* AlGaZrO$_5$ [C2/c, monoclinic]: ML-r2SCAN shifted to the HSE06 gap direct absorption onset at α = 10 μm⁻¹ 6.37 eV
* Na2CrO4 [I-42m]: ML-r2SCAN meta-GGA electron effective mass along c 3.0 m₀